Machine-learning estimates, not calculations

## orthorhombic KCuO2(010) with a tetragonal Ni2B(110) overlayer
estimated r²SCAN+rVV10 results
remark: this method failed a lab check: work of separation
work of separation: 0.42 J m⁻²

## Fm-3m Co2FeGa(100) on Pm-3m BaNbO3(100)
estimated r²SCAN+rVV10 results
work of separation: 3.28 J m⁻²

## V(110)/MnP-structured NiSi(111) interface
estimated r²SCAN+rVV10 results
remark: this method has passed no lab check, and failed one on pairs that react
work of separation: 4.56 J m⁻²

## orthorhombic SrGd2O4(001) with a cubic ScPt3(110) overlayer
estimated r²SCAN+rVV10 results
remark: this method failed a lab check: work of separation
work of separation: 1.72 J m⁻²

## SnSe(100) (Pnma) with a TiSi2(010) (Fddd) overlayer
estimated r²SCAN+rVV10 results
remark: this method failed a lab check: work of separation
work of separation: 0.82 J m⁻²

## rhombohedral CaUO4(01-12) with an orthorhombic Cu3PSe4(010) overlayer
estimated r²SCAN+rVV10 results
work of separation: 0.71 J m⁻²

## tetragonal CoPt(001) with a cubic SmRh(110) overlayer
estimated r²SCAN+rVV10 results
work of separation: 3.75 J m⁻²

## Ti(0001) on ZrC(001) (rock salt structure)
estimated r²SCAN+rVV10 results
remark: this method has passed no lab check, and failed one on pairs that react
work of separation: 3.53 J m⁻²

## cubic NaCl(100) with an orthorhombic FeB(001) overlayer
estimated r²SCAN+rVV10 results
remark: this method failed a lab check: work of separation
work of separation: 0.42 J m⁻²

## hexagonal HfB2(11-20) with a cubic Ta(110) overlayer
estimated r²SCAN+rVV10 results
work of separation: 4.95 J m⁻²

## tetragonal CoSn2(101) with a tetragonal FeNi(100) overlayer
estimated r²SCAN+rVV10 results
work of separation: 2.92 J m⁻²

## tetragonal ZnGa2Te4(100) with a cubic FeRh(100) overlayer
estimated r²SCAN+rVV10 results
remark: this method failed a lab check: work of separation
work of separation: 1.48 J m⁻²

## orthorhombic SrSnO3(001) with an orthorhombic LaLuO3(001) overlayer
estimated r²SCAN+rVV10 results
work of separation: 2.92 J m⁻²

## Fm-3m La(111) on R-3m Ba3V2O8(0001)
estimated r²SCAN+rVV10 results
remark: this method failed a lab check: work of separation
work of separation: 0.71 J m⁻²

## cubic HfIr3(110) with a cubic Pt(111) overlayer
estimated r²SCAN+rVV10 results
work of separation: 4.76 J m⁻²

## Cu3Au(111)/Sr-terminated orthorhombic perovskite-structured SrHfO3(010) interface
estimated r²SCAN+rVV10 results
remark: this method failed a lab check: a work of adhesion's change between two substrates
work of separation: 0.99 J m⁻²